Surrogate-model predictions

Mn interstitial in charge state +1 in ZnSe (zinc-blende) was studied in ML-estimated r2SCAN, where its migration enthalpy equals 0.46 eV.

Zr on the La site beside In on the La site in hexagonal La2O3 was studied in estimated HSE06, where its binding energy at E_F = mid-gap equals 0.28 eV.

Al at a site normally held by Ti with a single Ta atom replacing Ti as its nearest neighbour in anatase TiO2 (I41/amd) was studied in ML-estimated HSE06, where its neutral-state association energy equals 3.02 eV.

The In_Ga-Li_i pair in β-Ga2O3 was studied in ML-predicted HSE06, where its pair binding energy at total charge +1 equals 0.03 eV.

B_int, q = +1 in Y2O3 (Ia-3) (bixbyite) was studied in estimated r2SCAN, where its migration barrier equals 1.4 eV.

Within ML-predicted HSE06, a Fe_Hf substitution paired with Ti replacing a Hf atom in HfO2 (Pca21) (remark: shallow levels aren't counted) is found to have an energy of the -1/-2 transition above the valence band top of 3.35 eV.

The S-on-W substitution adjacent to the Ta-on-W substitution in bulk 2H-WS2 was studied in estimated HSE06 (remark: shallow levels aren't counted), where its transition level above valence band (-1/-2) equals 1.45 eV.

Within ML-HSE06, interstitial Mo diffusion in SiC (F-43m) (3C, charge +2) is found to have an activation energy for migration of 2.72 eV.

Within estimated HSE06, La on Hf's site next to a vacancy of Zr in Hf0.5Zr0.5O2 in hafnia's polar orthorhombic form, with Hf and Zr in alternate (001) planes (remark: shallow levels aren't counted) is found to have a E(-3/-5) − E_VBM of 2.28 eV.

Within ML-predicted HSE06, a Ni atom at an interstitial site beside a C interstitial in diamond cubic Si (Fd-3m) (remark: shallow levels aren't counted) is found to have a thermodynamic +1/0 level above the valence band of 0.18 eV.

Within ML-HSE06, substitutional W on the In sublattice beside Hf at a Ga site in InGaZnO4 (P2/m) (an ordered alloy) is found to have a binding energy (positive if they attract) (between neutral defects) of -0.13 eV.

Within ML-estimated HSE06, a complex of tungsten on the germanium site and an O_i interstitial in quartz-type GeO2 is found to have a charge-conserving binding energy for W_Ge(0) + O_i(-1) → W_Ge–O_i(-1) of 2.25 eV.